Formula; Symmetry; System; Method; Remark; Acceptor ionization energy (1-/0) [eV]
Ga₂TeSe₂; No. 109; nitrogen replacing tellurium (N_Te); ML-r2SCAN+rVV10 with HSE06 band edges; further charges may be stable; 0.77
MgCdSn₂As₄; No. 82; lithium replacing cadmium (Li_Cd); ML-HSE06; further charges may be stable; 0.01
La₂Cu₂O₂TeS; No. 99; boron replacing sulfur (B_S); ML-r2SCAN with HSE06 band edges; further charges may be stable; 0.96
K₂Ca₆Si₄O₁₅; No. 13; aluminum replacing silicon (Al_Si); ML-r2SCAN with HSE06 band edges; further charges may be stable; 1.22
Cu2ZnSnS4; Pmn21; P on S's site; ML-DD-RSH-CAM; further charges may be stable; 1.12
BaMgBiF; P4/nmm; S on F's site; ML-HSE06; further charges may be stable; 0.25
magnesium selenide; No. 140; lithium replacing magnesium (Li_Mg); ML-HSE06; further charges may be stable; 0.66
potassium beryllium phosphate; No. 33; carbon replacing oxygen (C_O); ML-HSE06; further charges may be stable; 4.48
BaIn₂O₄; No. 14; potassium replacing barium (K_Ba); ML-DD-RSH-CAM; further charges may be stable; 1.49
InAl₂As₃; No. 9; magnesium replacing indium (Mg_In); ML-HSE06; further charges may be stable; 0.03
Zr₂N₂Se; No. 194; nitrogen on the selenium site (N_Se); ML-DD-RSH-CAM; further charges may be stable; 0.02
Zn₂N₂O₇; No. 12; lutetium replacing zinc (Lu_Zn); ML-DD-RSH-CAM; further charges may be stable; 5.81
melilite-type Ba₂MgGe₂O₇; -; nitrogen replacing oxygen (N_O); ML-r2SCAN with HSE06 band edges; further charges may be stable; 2.48
SnB₆Se₈; No. 164; selenium on the tin site (Se_Sn); ML-r2SCAN with HSE06 band edges; further charges may be stable; 0.93
MgSiAsP; No. 9; arsenic vacancy (V_As); ML-DD-RSH-CAM; further charges may be stable; 1.26
CuSPN; No. 2; arsenic replacing sulfur (As_S); ML-HSE06; further charges may be stable; 1.08
kesterite AgCuZnSnSe₄; -; arsenic replacing selenium (As_Se); ML-r2SCAN+rVV10 with HSE06 band edges; further charges may be stable; 0.42
Sc2GeS4; Fd-3m; Sc on S's site; ML-r2SCAN+rVV10 with HSE06 band edges; further charges may be stable; 1.13
BaHI₃O₉; No. 14; potassium replacing barium (K_Ba); ML-r2SCAN with HSE06 band edges; further charges may be stable; 1.07
Mg₃MoN₄; No. 11; aluminum replacing magnesium (Al_Mg); ML-DD-RSH-CAM; further charges may be stable; 3.86
Ga3InN4; P-43m; interstitial N; ML-HSE06; further charges may be stable; 2.23
BaAsSe₃; No. 14; bismuth replacing selenium (Bi_Se); ML-r2SCAN+rVV10 with HSE06 band edges; further charges may be stable; 1.30
elpasolite ErNaCs2Cl6; -; Ru dopant on an Er site; ML-r2SCAN+rVV10 with HSE06 band edges; "further charges may be stable; 4f levels left out"; 3.90
MgSnAs₂; No. 122; oxygen replacing arsenic (O_As); ML-r2SCAN+rVV10 with HSE06 band edges; further charges may be stable; 0.74
zirconium(IV) oxide; No. 154; oxygen vacancy (V_O); ML-HSE06; further charges may be stable; 5.22
Mg₂CdZn₂Te₅; No. 119; lithium replacing cadmium (Li_Cd); ML-r2SCAN+rVV10 with HSE06 band edges; further charges may be stable; 0.18
copper germanium sulphide; No. 9; aluminum replacing germanium (Al_Ge); ML-HSE06; further charges may be stable; 0.05
GeAs₂O₇; No. 14; antimony replacing germanium (Sb_Ge); ML-r2SCAN with HSE06 band edges; further charges may be stable; 3.79
HfZr3O8; P1; Tb on Zr's site; ML-r2SCAN with HSE06 band edges; "further charges may be stable; 4f levels left out"; 0.73
Ba₃Te₂O₉; No. 194; nitrogen replacing tellurium (N_Te); ML-HSE06; further charges may be stable; 1.91
HgZn3Se4; Pmn21; Li on Zn's site; ML-r2SCAN+rVV10 with HSE06 band edges; further charges may be stable; 0.05
andalusite (Al₂SiO₅); -; magnesium replacing aluminum (Mg_Al); ML-r2SCAN with HSE06 band edges; further charges may be stable; 2.18